According to ML-r²SCAN, the (10-10) surface of Bi3FeAlS7 (P63) (from the bulk band edges) has an IP of 5.0 eV.
At the ML-HSE06 level, the MgZn3Mo8W4Se24(11-1) surface (No. 8) (from the bulk band edges) shows an IP of 5.2 eV.
According to ML-r2SCAN+rVV10, the Sr3InAsN4(100) surface (No. 58) (from the bulk band edges) has an IP of 3.5 eV.
According to ML-HSE06, the CrHLiN2(101) surface (No. 19) (from the bulk band edges) has an IP of 5.2 eV.